ML-r²SCAN predicts that TaZr4Mo5 (P4/mmm) has an imaginary part of the dielectric constant at a wavelength of 633 nm of 15.4.
ML-r²SCAN gives Cu3SN2 (Imm2) an energy width ΔE of the hyperbolic window of 0.434 eV.
ML-r²SCAN predicts that TiNiC (Pmn2_1, no. 31) has a ρ of 6.26 g/cm³.
ML-r²SCAN gives ordered CuAlTe0.5S1.5 (C2, no. 5) (temp. 300 K) a κph with boundary scattering for 100 nm grains of 2.31 W/(m·K).
ML-r²SCAN predicts that ZrGeBr6 (R3) has an elastic modulus (E) of 14.7 GPa.
ML-HSE06 gives MnAsS4 (P-1, no. 2) a predicted Eg^dir of 1.41 eV.
ML-r²SCAN+rVV10 predicts that PtP2Se6 (C2, no. 5) (temp. 300 K) has a c-axis lattice thermal conductivity of 1.71 W/(m·K).
ML-r²SCAN predicts that PtCu2Zn (P4/mmm, no. 123) has a real part of the dielectric function at 633 nm of -9.8.
ML-r²SCAN+U gives Sr11TlFe6Mo6O36 (P1, no. 1) a separation between the lowest conduction band and the next one of the same spin of 0.06 eV.
ML-r²SCAN+U predicts that MgNiGa4O8 (R3m, no. 160) has a predicted V(dE_g/dV) of -5.07 eV.
ML-r²SCAN+rVV10 predicts that Ba2CdTe3 (Pnma) has an energy separation to the next conduction band of 0.05 eV.
ML-r²SCAN+rVV10 gives CuPd(110) on LaPO4(010) (monazite structure) (remark: this method failed a lab check) a work of adhesion Wad (at most 2γ_metal) of 0.71 J m-2.